| formula | symmetry | case | functional | remark | result |
|---|---|---|---|---|---|
| amorphous Ni44Ti29Ba15Al12 oxide | - | - | ML-r²SCAN+rVV10 | a learned potential made the glass | mass density 4.69 g/cm^3 |
| Rb3Ba2PuO6 | C2/m, monoclinic | - | ML-DFT-r2SCAN | - | hole effective mass m_h* 12.6 mₑ |
| Te-Ge glass (49 at.% Ge, balance Te) | - | - | an ML model of a learned potential | - | mass density 5.37 g/cm^3 |
| amorphous La15S69Te16 | - | - | ML-r²SCAN with HSE06's shift | a learned potential made the glass; this method failed a lab check | estimated E_Tauc 1.49 eV |
| MnSe(100) [Fm-3m] on top of Sm2O2S(0001) [P-3m1] | - | - | ML-r²SCAN+rVV10 | this method failed a lab check | interface separation energy 1.00 J m-2 |
| Y2CuTe4 | Fd-3m, cubic | (100) surface plane | ML-RPBE | - | H adsorption energy (RPBE) 0.19 eV |
| bilayer CuCl(OH) | - | - | ML-r²SCAN+rVV10 | this method failed a lab check | separation work 0.449 J m-2 |
| Zr-Ti-Ta-O glass (cation ratio Zr:Ti:Ta = 86:8:6) | - | - | ML-r²SCAN with HSE06's shift | a learned potential made the glass; this method failed a lab check | estimated E_Tauc 4.62 eV |
| ScAl3(111) [Pm-3m] on top of GaAs(111)B [F-43m], coincidence cell 2 | - | - | ML-r²SCAN+rVV10 | this method failed a lab check | interface separation energy 1.70 J m-2 |
| Pb2Se3 | R-3m, rhombohedral | - | ML-rev-vdW-DF2 | - | E_f -0.29 eV atom⁻¹ |
| NiTi3C2P2 | P3m1, trigonal | - | ML-DFT-r2SCAN | - | plasma frequency ω_p 3.32 eV |
| WSi2(001) [I4/mmm] on top of LaGa2(10-12) [P6/mmm], coincidence cell 3 | - | - | ML-r²SCAN+rVV10 | this method failed a lab check | interface separation energy 2.71 J m-2 |
| YRhIr2B | P4/mmm, tetragonal | - | ML-DFT-r2SCAN | - | incompressibility 225 GPa |
| Ca2Nb2O7 | P21 | - | ML-r²SCAN0 | - | estimated bandgap energy 5.89 eV |
| monolayer BiOI/VSe2 interface | - | - | ML-r²SCAN+rVV10 with HSE06 band edges | this method failed a lab check | Schottky barrier to the conduction band 0.38 eV |
| La6Ni2Al | Immm | - | ML-DFT-r2SCAN | - | incompressibility 39.0 GPa |
| ordered BaS0.5Se0.5 | I4/mmm, tetragonal | (101) surface plane | ML-r²SCAN+rVV10 | - | surface energy 0.70 J m-2 |
| SrTa6O16 | Amm2, orthorhombic | Hf substituting for Ta | an ML model of the study of a defect (r²SCAN, against HSE06's band edges, with one trapped carrier's self-interaction removed) | further charges may be stable | defect formation energy (DFE) with E_F at the center of the band gap, under defect-favoring growth conditions 0.01 eV |
| CoZn2Al3 | P-3m1, trigonal | - | ML-DFT-r2SCAN | - | incompressibility 117 GPa |
| Nb4Rh | Fmmm | (102) surface | ML-DFT-r2SCAN | - | surface energy 2.48 J m-2 |
| Sr2Ni2La | R-3m | - | ML-r²SCAN+rVV10 | - | incompressibility 22.3 GPa |
| Rb2MgAl2As2Se8 | Pbca, orthorhombic | Rb self-interstitial | ML-DFT-HSE06 | further charges may be stable | (+/0) defect level above the top of the valence band 1.91 eV |
| Fr2CeAgBr6 | Fm-3m, cubic | (111) surface plane, from the bulk band edges | ML-DFT-HSE06 | - | E_vac − E_VBM 6.18 eV |
| TeO3(10-11) [R-3c] on top of Cu2ZnSnS4(100) [I-4] | - | - | ML-r²SCAN+rVV10 | this method failed a lab check | interface separation energy 2.13 J m-2 |
| C7H6ClN5 | P21/c, monoclinic | - | ML-r²SCAN+rVV10 | - | average electron effective mass 5.8 mₑ |
| NaxAg1−xTaO3 (x = 0.5)/KTaO3 heterojunction, coherently strained to (001)-oriented AgNbO3 | - | - | an ML model of a dielectric-dependent hybrid + spin-orbit coupling | this method failed a lab check | CBO (KTaO3 − Na0.5Ag0.5TaO3) -0.34 eV |
| Ir3Ga | P63/mmc, hexagonal | (10-10) surface plane | ML-DFT-r2SCAN | - | surface energy 1.71 J m-2 |
| tungsten (W) | Im-3m, cubic | Hf as a dilute alloying solute | ML-DFT-r2SCAN | - | E_sol relative to the pure solute element -0.17 eV |
| BaSr7CaRh | R3, rhombohedral | - | ML-DFT-PBEsol | - | incompressibility 13.3 GPa |
| indium germanium tungsten oxide glass (In0.74Ge0.19W0.07O1.7) | - | - | ML-r²SCAN+rVV10 | a learned potential made the glass | Young's modulus of elasticity 96 GPa |
| Rb3ReO5 | P21 | - | ML-DFT-HSE06 | - | estimated bandgap energy 4.13 eV |
| LiMg2AlS4 | P21/c, monoclinic | - | ML-DFT-r2SCAN | - | average lattice thermal conductivity κ_L at 300 K without isotope scattering (Boltzmann transport equation, r2SCAN) 7.8 W/(m·K) |